Properties predicted by machine learning for real and hypothetical materials (not first-principles results):

crystal, method, remark, work of separation [J/m²]
CuAu(101) in contact with CaZrO3(001), ML-r2SCAN+rVV10, this method failed a lab check, 1.0
Mo(110) in contact with TaSi2(0001), ML-r2SCAN+rVV10, this method failed a lab check, 5.2
Cu3Au(111) in contact with LiF(001), ML-r2SCAN+rVV10, this method failed a lab check, 0.4
Sn(100) on Ga2O3(100) (β-gallia structure), ML-r2SCAN+rVV10, this method failed a lab check, 0.4
Os(0001) in contact with VN(001), ML-r2SCAN+rVV10, this method failed a lab check, 2.7
Ru(0001) in contact with Mo2C(101), ML-r2SCAN+rVV10, this method failed a lab check, 4.5
Ca(001) in contact with Si-terminated W5Si3(110), ML-r2SCAN+rVV10, this method failed a lab check, 2.1
CuZn(110) on SrHfO3(001) (orthorhombic perovskite structure), ML-r2SCAN+rVV10, this method failed a lab check, 1.1
RuAl(110) on N-ended TaN(0001) (tungsten carbide structure), ML-r2SCAN+rVV10, this method failed a lab check, 4.2
Mo(110) in contact with Hf-terminated SrHfO3(101), ML-r2SCAN+rVV10, this method failed a lab check, 1.8
Ir(001) in contact with Al-terminated Ti2AlC(0001), ML-r2SCAN+rVV10, this method failed a lab check, 5.5
Sn(100) in contact with Y2O3(110), ML-r2SCAN+rVV10, this method failed a lab check, 0.8
Rh(111) in contact with PbWO4(001), ML-r2SCAN+rVV10, this method failed a lab check, 1.0
Rh(001) in contact with Ti-terminated Ti2AlC(0001), ML-r2SCAN+rVV10, this method failed a lab check, 6.4
Rh(001) on N-ended Ta2N(11−21) (ε-Fe2N structure), ML-r2SCAN+rVV10, this method failed a lab check, 3.8
Ru(0001) in contact with NaTaO3(010), ML-r2SCAN+rVV10, this method failed a lab check, 0.7
Cu(111) in contact with rutile-structured TiO2(110), ML-r2SCAN+rVV10, this method failed a lab check, 1.1
W(110) in contact with PbWO4(001), ML-r2SCAN+rVV10, this method failed a lab check, 1.5
Ir(111) on Nb2O5(110) (B-type pentoxide structure), ML-r2SCAN+rVV10, this method failed a lab check, 1.2
Au(001) in contact with AlN(10−10), ML-r2SCAN+rVV10, this method failed a lab check, 1.9
Cd(0001) on Sb2O3(100) (valentinite structure), ML-r2SCAN+rVV10, this method failed a lab check, 0.2
Au(111) in contact with MgGa2O4(001), ML-r2SCAN+rVV10, this method failed a lab check, 0.7
Ru(0001) in contact with rutile-structured TiO2(101), ML-r2SCAN+rVV10, this method failed a lab check, 1.8
TiN(001) in contact with SnO2-terminated BaSnO3(001), ML-r2SCAN+rVV10, this method failed a lab check, 2.0
CoAl(110) in contact with Mo2N(101), ML-r2SCAN+rVV10, this method failed a lab check, 3.5
Ag(001) in contact with MgSiN2(010), ML-r2SCAN+rVV10, this method failed a lab check, 1.0
Bi(0001) on N-ended Ta2N(0001) (ε-Fe2N structure), ML-r2SCAN+rVV10, this method failed a lab check, 0.5
Au(111) in contact with MoO3(100), ML-r2SCAN+rVV10, this method failed a lab check, 0.4
Zn(0001) in contact with ThO2(110), ML-r2SCAN+rVV10, this method failed a lab check, 1.0
Re(0001) on La-ended La2SiO5(010) (X1 oxyorthosilicate structure), ML-r2SCAN+rVV10, this method failed a lab check, 1.2
Ir(001) in contact with Mo-terminated MoB2(0001), ML-r2SCAN+rVV10, this method failed a lab check, 6.3
K(110) in contact with BeO(10−10), ML-r2SCAN+rVV10, this method failed a lab check, 0.2